Estimated by a model fitted to DFT

According to estimated r²SCAN+rVV10, Pt2Ge(10-10) on Ru(10-10) has a work of separation of 4.15 J/m².
According to estimated r²SCAN+rVV10, P4/mmm NbIr(110) on R-3m NaHoS2(10-14) (remark: this method failed a lab check: work of separation) has a work of separation of 1.78 J/m².
According to estimated r²SCAN+rVV10, a W(110) coating on anti-CdI2-type Nb2C(01−11) (remark: this method has passed no lab check, and failed one on pairs that react) has a work of separation of 4.79 J/m².
At the estimated r²SCAN+rVV10 level, fcc Co(111) on Nb3Sn(100) shows a work of separation of 3.59 J/m².
According to estimated r²SCAN+rVV10, GaF3(10-14) on GaSb(110) has a work of separation of 0.67 J/m².
At the estimated r²SCAN+rVV10 level, AlSb(100) on Rh2S3(100) shows a work of separation of 1.97 J/m².
According to estimated r²SCAN+rVV10, Zr3Te(101) on TaBO4(100) (remark: this method failed a lab check: work of separation) has a work of separation of 1.85 J/m².
According to estimated r²SCAN+rVV10, VTc(110) on Li(111) has a work of separation of 2.26 J/m².
At the estimated r²SCAN+rVV10 level, Ag3Sn(001) on TiSb2(110) shows a work of separation of 1.72 J/m².
According to estimated r²SCAN+rVV10, a Cd(0001) coating on B-terminated aluminium diboride-type VB2(0001) (remark: this method has passed no lab check, and failed one on pairs that react) has a work of separation of 1.59 J/m².
At the estimated r²SCAN+rVV10 level, TaO2(110) on Sb2TeSe2(0001) (remark: this method failed a lab check: work of separation) shows a work of separation of 0.55 J/m².
According to estimated r²SCAN+rVV10, Nb5Te4(110) on Gd2O3(110) (remark: this method failed a lab check: work of separation) has a work of separation of 1.11 J/m².
At the estimated r²SCAN+rVV10 level, HfGe2(010) on Ti(10-11) shows a work of separation of 4.39 J/m².
According to estimated r²SCAN+rVV10, Ni2B(101) on Ta(111) has a work of separation of 5.13 J/m².
At the estimated r²SCAN+rVV10 level, HfC(100) on HfGe2(010) shows a work of separation of 2.31 J/m².
According to estimated r²SCAN+rVV10, P63/mmc V2AlC(0001) on P63mc CdBr2(0001) [4H polytype] (remark: this method failed a lab check: work of separation) has a work of separation of 1.28 J/m².
According to estimated r²SCAN+rVV10, ZrMo2(111) on LaRu2(111) has a work of separation of 4.86 J/m².
At the estimated r²SCAN+rVV10 level, TlF(100) on BiAlO3(11-20) shows a work of separation of 0.4 J/m².
At the estimated r²SCAN+rVV10 level, Ti3AlN(110) on PbBrF(001) (remark: this method failed a lab check: work of separation) shows a work of separation of 1.37 J/m².
According to estimated r²SCAN+rVV10, Zr2Si(001) on bcc W(110) has a work of separation of 4.78 J/m².
According to estimated r²SCAN+rVV10, a Ba(110) coating on GeO2(101) (rutile type) (remark: this method failed a lab check: a work of adhesion's change between two substrates) has a work of separation of 2.73 J/m².
At the estimated r²SCAN+rVV10 level, P6/mmm SrPd5(0001) on P63/mmc Mg(0001) shows a work of separation of 3.83 J/m².
At the estimated r²SCAN+rVV10 level, Nb3Al2C(100) on CaO(100) (remark: this method failed a lab check: work of separation) shows a work of separation of 1.41 J/m².
At the estimated r²SCAN+rVV10 level, BeSe(110) on SrF2(110) shows a work of separation of 0.28 J/m².